Estimated by a model fitted to DFT

## ferroelectric orthorhombic hafnium oxide, titanium–beryllium complex (Ti_Hf–Be_Hf)
estimated HSE06 results
pairing energy for Be_Hf^+ + Ti_Hf^+ → (Be_Hf-Ti_Hf)^2+ (energy cost of separating the pair): 0.45 eV

## 4H-silicon carbide, tin–oxygen complex (Sn_C–O_C)
ML-HSE06 results
pairing energy for neutral pair from neutral constituents (energy cost of separating the pair): 1.39 eV